Approximate values from a learned model for known or invented materials (not calculations):

LaGdZn2As2O2 (P4mm) was studied in ML-HSE06 hybrid DFT, where its predicted band gap equals 1.5 eV. Sc$_{2}$PdIr (P4/mmm, #123) was studied in ML-r2SCAN meta-GGA, where its bulk modulus equals 148 GPa. KNaSnSi$_{3}$P$_{6}$ (P-1, #2) was studied in ML-r2SCAN meta-GGA, where its mean lattice thermal conductivity with one isotope of each element at 300 K by the Boltzmann equation in r2SCAN equals 1.0 W/(m K). Within ML-r2SCAN meta-GGA, a dilute Ga impurity in Se (Fm-3m, #225) is found to have a heat of solution from its element of -1.0 eV.